Estimates, from a fitted model

# ML-estimated Debye temperature [K]; ML-estimated coefficient of thermal conductivity [W/(m K)]; ML-estimated bulk modulus [GPa]; ML-estimated modulus of rigidity [gigapascals]
LaFeAsO0.9F0.1 | 310, 3.07, 88, 45
LaN2Rh (Amm2) | 410, 8.7, 162, 76
ErPdSb | 270, 2.68, 100, 47
SiTaW | 390, 13.5, 255, 140
ZrPd2Al2C (I4/mmm) | 320, 9.7, 166, 66
MgRhYb | 210, 22.2, 79, 27
Mn3Se6Si2 | 200, 3.07, 35.8, 19
Na3NdSb2 | 240, 1.59, 33.5, 22
B2GeMo2 | 590, 23.5, 242, 150
Ru0.77Au0.23 | 390, 53, 259, 130
Na0.6Co0.8Mg0.2O2 | 410, 3.68, 81, 36
In2V | 260, 3.37, 78, 46
Al20C2Lu | 440, 20.0, 91, 44
LaRh2Sb2 (P4/nmm) | 250, 12.6, 109, 43
Au0.1Pd0.9Te2 | 210, 15.4, 63, 26
H2N | 340, 4.27, 11.8, 6.8
Os0.11Ir0.89 | 400, 99, 347, 220
Ca2Ni2Sn | 280, 22.7, 61, 29
MnO2P2Sr2Zn2 | 290, 2.42, 71, 46
Ga2Sc3Sr5 | 200, 2.27, 25.8, 13
EuRu2Si2 | 310, 17.6, 103, 68
Ru0.94Rh0.06 | 540, 84, 316, 180
BSnZr2 | 360, 27.7, 122, 65
Ge3NiZr | 370, 16.0, 123, 70